Neural-network predictions for known or invented materials (not simulated directly)

* AlSiVO₆ (space group P4₂nm, tetragonal): ML-r2SCAN meta-GGA hole effective mass 1.57 m0
* LaGdMn2Nb2O12 (space group R-3c), at 300 K: ML-r2SCAN+U isotopically pure lattice thermal conductivity 2.72 W/(m K)
* monoclinic Ni₃Sn₄(001) on tetragonal BAsO₄(100): ML-r2SCAN+rVV10 with HSE06 band edges (remark: this method failed a lab check) Φ_Bn 0.97 eV
* Zr₅Ge₅Zn₂Au₈ (101) (space group P2/c, monoclinic): ML-r2SCAN meta-GGA E_vac − E_F 4.46 eV
* Mn6BaGe (space group R-3m), (01-18) surface: ML-r2SCAN meta-GGA E_vac − E_F 3.17 eV
* SnHfAu₂ (111) (space group Fm3̄m, cubic): ML-r2SCAN meta-GGA E_vac − E_F 4.78 eV
* Re(101̄0) contact to 1L GaSe: ML-r2SCAN+rVV10 with HSE06 band edges (remark: this method failed a lab check) Φ_Bn 1.12 eV
* lenaite (FeAgS₂), N_{S}: ML-r2SCAN+rVV10 with HSE06 band edges (remark: further charges may be stable) (0/−1) charge transition level above the VBM 0.59 eV
* Pt₅Cu₃ (space group Cmmm, orthorhombic): ML-r2SCAN meta-GGA formation energy per atom -0.15 eV per atom
* Be₃Cd₂Se₄S (101) (space group P2₁, monoclinic), from the bulk band edges: ML-HSE06 hybrid DFT ionization potential (IP) 6.48 eV
* KC₄O₃N₂H₄Br (space group P2₁/c, monoclinic), Hᵢ: ML-DD-RSH-CAM (remark: further charges may be stable) (+1/0) charge transition level above the VBM 3.84 eV
* Mg₂C (space group P4/nmm, tetragonal): ML-r2SCAN meta-GGA intraband plasma frequency 4.34 eV
* RhNaCs₂Br₆ (space group P3̄m1, trigonal): ML-r2SCAN+rVV10 effective mass of electrons 1.42 m0
* Dy2Ru2O7 (space group Fd-3m), at 300 K: ML-r2SCAN meta-GGA isotopically pure lattice thermal conductivity 4.7 W/(m K)
* Ge₁₀Sb₅₇Se₃₃ glass: ML-r2SCAN+rVV10 (remark: a learned potential made the glass) elastic modulus (E) 27.4 GPa
* tetragonal MoSi₂(001) on orthorhombic CsO(011): ML-r2SCAN+rVV10 with HSE06 band edges (remark: this method failed a lab check) Φ_Bn 2.46 eV
* CrAsCl3 (space group Pnma), (101) surface, from the bulk band edges: ML-r2SCAN+rVV10 ionization potential (IP) 5.71 eV
* tetragonal MgF₂(110) deposited on cubic NiSi₂(111): ML-r2SCAN+rVV10 (remark: this method failed a lab check) work of separation W_sep 0.52 J m⁻²
* NbSe₂ contact to 1L MoS₂: ML-r2SCAN+rVV10 with HSE06 band edges (remark: this method failed a lab check) Φ_Bn 1.42 eV
* Au3Cu on CdTe(001): ML-r2SCAN meta-GGA interface energy per unit area 0.63 J m⁻²
* Al(111) on Li2O(110) (antifluorite structure): ML-r2SCAN+rVV10 with HSE06 band edges Φ_Bn 2.56 eV
* BiLi₃O₃ (space group P1̄, triclinic): ML-r2SCAN meta-GGA static relative permittivity 9.7
* S₂SiO₄ (space group Fddd, orthorhombic), neutral Vac_{S}, S-rich: ML-r2SCAN+U formation enthalpy 1.18 eV
* amorphous Si70Ta30 oxynitride with 39% N: ML-HSE06 hybrid DFT (remark: a learned potential made the glass) predicted bandgap with tail states 3.24 eV